Wherever a method is named below, the value is a machine-learned estimate of what it would give, not a calculation or measurement. Some random noise has been added.

With ML-predicted r2SCAN, the relaxed film-substrate work of separation for the Ni(001)/TaN(001) (rock salt structure) interface with 0.50 ML of boron (remark: not checked against measurements) is 3.5 J m-2.
The ML-predicted HSE06 value of the binding energy of the complex (energy released on pairing) for neutral pair from neutral constituents for a Cl–Zn defect pair (Cl_i–Zn_i) in B3 AlAs is 1.2 eV.
Note on germanium containing the molybdenum interstitial attached to a monovacancy with three Ga substituted in its first shell: incremental binding energy (separate cluster and interstitial minus the combined complex, all neutral) with ML-predicted HSE06 is 2.78 eV.
The ML-predicted r²SCAN+rVV10 number for the relaxed separation work of the Cu(001)/N-ended TaN(0001) (tungsten carbide structure) stack with 1.9e14 boron atoms per square centimetre between the layers (remark: this method has passed no lab check, and failed one on pairs that react) is 2.7 J m-2.
With exchange and correlation described by ML-predicted HSE06, the binding energy E_b (neutral defects, > 0 is attractive) for the cobalt interstitial neighboring the boron interstitial in zinc-blende ZnSe (F-43m, #216) is about 3.0 eV.
The best-site segregation energy (interface minus semiconductor interior) that ML-predicted r2SCAN assigns to silver at an interstitial site at the interface between HfN (rock salt) and Si(110) (remark: an idealized interface) is -1.31 eV.
With exchange and correlation described by ML-predicted HSE06, the pair binding energy for neutral defects (isolated defects minus complex) for a Nb–Ta defect pair (Nbᵢ–Taᵢ) in rutile O₂Sn (P4₂/mnm, no. 136) is about 0.16 eV.
